Estimated by a model fitted to DFT

formula	symmetry	case	method	result
silicon	-	complex of Te on the Si site and an extra, interstitial Cu atom	ML-estimated HSE06	binding energy at E_F = the valence band's top -0.7 eV
B1 MgO	-	zirconium at a magnesium site next to a hydrogen atom at an interstitial site	surrogate HSE06	binding energy, neutral complex from neutral partners 2.84 eV
corundum (Al2O3)	-	Sc on the Al sublattice next to interstitial Be	surrogate HSE06	binding energy when E_F lies at the valence band's top 0 eV
β-Ga2O3	C2/m	nearest-neighbor pair of Na substituting for Ga and Hf replacing a Ga atom	surrogate HSE06	charge-conserving binding energy for Hf_Ga(+1) + Na_Ga(+1) → Hf_Ga–Na_Ga(+2) -0.05 eV
3C-SiC	-	nearest-neighbor pair of a H atom at an interstitial site and Be in place of one Si atom	estimated HSE06	complex binding energy, Be_Si(-2) + H_i(+1) → Be_Si–H_i(-1) 2.84 eV
wurtzite AlN	-	Si on Al's site next to Zn on Al's site	surrogate HSE06	binding energy of the pair in charge state +1 0.16 eV
wurtzite GaN	-	substitutional C on the Ga site paired with an extra Co atom between lattice sites at nearest-neighbour distance	ML-estimated HSE06	binding energy in the neutral charge state 1.58 eV
germanium	-	magnesium substituting for germanium next to a chromium interstitial	estimated HSE06	binding energy for all-neutral constituents 2.37 eV